crystal	symmetry	functional	vibrational free energy (200 K) [meV/atom]
CsMg3H8	Cmcm, #63	ML-DFT-r2SCAN	119.1